Compound, Theory, Remark, Static dielectric constant
amorphous 88.9SiO2–5.6Ta2O5–5.6Na2O (mol%), ML-r2SCAN meta-GGA, a learned potential made the glass, 5.14
amorphous P0.51Mg0.49O1.177N0.392, ML-r2SCAN meta-GGA, a learned potential made the glass, 7.7
amorphous BO0.689N0.541, ML-r2SCAN meta-GGA, a learned potential made the glass, 4.48
amorphous Hf0.63Al0.27Sc0.1O1.21N0.403, ML-r2SCAN meta-GGA, a learned potential made the glass, 18.8